Crystal; Space group; Case; Theory; Remark; Donor level (+1/0) above Ev [eV]
HgCu2GeSeS3; Cm, #8; substitutional Cl impurity at the S site; ML-DD-RSH-CAM; further charges may be stable; 1.25
Y2Ba2O5; C2/m, #12; substitutional N impurity at the O site; ML-r2SCAN with HSE06 band edges; further charges may be stable; 1.15